Estimates, from a fitted model

compound | ML-estimated indentation hardness [GPa]
V₅P₃: 10.4
Co₃Ga₂La: 7.7
Os₂Si₂.₈₈Ge₀.₁₂: 12.6
Ba₀.₄La₀.₆B₆: 26.8
Cu₀.₄Fe₀.₆: 2.54
LaCu0.06Hg1.94: 1.70
Na₂NSe₃: 0.91
RbSbO2: 1.74